Estimates, from a fitted model

ML-estimated Debye temperature Θ_D [K]:
Sc(Ga2Fe)4: 380
B5Si2Al: 840
BaInPt: 180
Ca2GaSnO6: 550
SAlCu2: 310
EuMg1.87Au0.13Sb2: 230
ErWZn: 280
Ga0.8Ni0.2: 330